# Surrogate-model predictions for materials that may not exist (not first-principles results)

ML-r2SCAN+U run on Ba2Zn(BO3)2 (C2/m), at 300 K finished: median phonon mean free path for heat conduction = 12.5 nm
ML-r2SCAN+U run on ZnCoTiO4 (P4_122, tetragonal), at 300 K finished: median phonon mean free path for heat conduction = 128 nm
ML-r2SCAN run on HgCrS2 (R3m, rhombohedral), at 300 K finished: median phonon mean free path for heat conduction = 8.8 nm
ML-r2SCAN+rVV10 run on InAl2Sb3 (Cc, monoclinic), at 300 K finished: median phonon mean free path for heat conduction = 425 nm
ML-r2SCAN run on NaCuPO4 (Pmn2_1, orthorhombic), at 300 K finished: median phonon mean free path for heat conduction = 14.5 nm
ML-r2SCAN run on YBiO3 (R-3, rhombohedral), at 300 K finished: median phonon mean free path for heat conduction = 33.2 nm
ML-r2SCAN+rVV10 run on CsAu3Br12 (I4_1/a, tetragonal), at 300 K finished: median phonon mean free path for heat conduction = 9.0 nm
ML-r2SCAN+U run on WMnSn2O6 (R3), at 300 K finished: median phonon mean free path for heat conduction = 28.3 nm
ML-r2SCAN+U run on ZnNiMn3O8 (R-3m, rhombohedral), at 300 K finished: median phonon mean free path for heat conduction = 71 nm
ML-r2SCAN run on La2ScGaO6 (P2_1/c, monoclinic), at 300 K finished: median phonon mean free path for heat conduction = 58 nm
ML-r2SCAN run on LiTlF4 (Pbcn, orthorhombic), at 300 K finished: median phonon mean free path for heat conduction = 14.0 nm
ML-r2SCAN run on InFe3O6 (P-1), at 300 K finished: median phonon mean free path for heat conduction = 68 nm
ML-r2SCAN+rVV10 run on Pa2I3Cl3O2 (Imm2), at 300 K finished: median phonon mean free path for heat conduction = 7.5 nm
ML-r2SCAN+U run on CoVMoO7 (P-1), at 300 K finished: median phonon mean free path for heat conduction = 4.8 nm
ML-r2SCAN+rVV10 run on Cd4BeSe5 (I-4, tetragonal), at 300 K finished: median phonon mean free path for heat conduction = 144 nm
ML-r2SCAN+rVV10 run on RbMnAsS (R3m, rhombohedral), at 300 K finished: median phonon mean free path for heat conduction = 14.9 nm
ML-r2SCAN run on Sr15La2Sm3Rh5O30 (R-3c, rhombohedral), at 300 K finished: median phonon mean free path for heat conduction = 23.0 nm
ML-r2SCAN run on Mg2TiSnAs4O16 (C2/m, monoclinic), at 300 K finished: median phonon mean free path for heat conduction = 29.2 nm
ML-r2SCAN run on Ca2Al9IrO16 (C2/m, monoclinic), at 300 K finished: median phonon mean free path for heat conduction = 15.7 nm
ML-r2SCAN+rVV10 run on NaAlGeSe4 (I-4), at 300 K finished: median phonon mean free path for heat conduction = 12.3 nm
ML-r2SCAN run on Na2CdSnSe2S2 (C2, monoclinic), at 300 K finished: median phonon mean free path for heat conduction = 14.2 nm
ML-r2SCAN run on ZnP2O6 (P3m1), at 300 K finished: median phonon mean free path for heat conduction = 7.6 nm
ML-r2SCAN run on LiSmO2 (C2, monoclinic), at 300 K finished: median phonon mean free path for heat conduction = 34.1 nm
ML-r2SCAN+rVV10 run on La3MgAlSe7 (P6_3, hexagonal), at 300 K finished: median phonon mean free path for heat conduction = 32.5 nm
ML-r2SCAN+rVV10 run on Bi4S3Se3 (R3m), at 300 K finished: median phonon mean free path for heat conduction = 34.1 nm
ML-r2SCAN+U run on MgAl2Cr3F16 (Imm2, orthorhombic), at 300 K finished: median phonon mean free path for heat conduction = 14.8 nm
ML-r2SCAN run on ZnRu2O6 (P321, trigonal), at 300 K finished: median phonon mean free path for heat conduction = 89 nm
ML-r2SCAN run on Na2Ge3P3 (C2/m, monoclinic), at 300 K finished: median phonon mean free path for heat conduction = 13.4 nm
ML-r2SCAN run on Cs2Ge(OH)6 (R-3, rhombohedral), at 300 K finished: median phonon mean free path for heat conduction = 12.2 nm
ML-r2SCAN+rVV10 run on ordered Hg0.25Zn0.75S (I-42m, tetragonal), at 300 K finished: median phonon mean free path for heat conduction = 61 nm
ML-r2SCAN run on Ba2Y2O5 (Pnma), at 300 K finished: median phonon mean free path for heat conduction = 27.6 nm
ML-r2SCAN+rVV10 run on BaTaTlAu2Se4S3 (C2/c), at 300 K finished: median phonon mean free path for heat conduction = 5.5 nm